{"compound": "ScNi2 deposited on AlGaAs2(001)", "method": "ML-r2SCAN with HSE06 band edges", "remark": "this method failed a lab check", "electron barrier [eV]": 0.65}
{"compound": "Er3Si5 deposited on β-Ga2O3(-201)", "method": "ML-r2SCAN with HSE06 band edges", "remark": "this method failed a lab check; 4f levels left out", "electron barrier [eV]": -0.34}
{"compound": "Zr2Ni deposited on Ga2AsP(110)", "method": "ML-r2SCAN with HSE06 band edges", "remark": "this method failed a lab check", "electron barrier [eV]": 0.97}
{"compound": "TaMoN deposited on ZnO(000-1)", "method": "ML-r2SCAN with HSE06 band edges", "remark": "this method failed a lab check", "electron barrier [eV]": 0.15}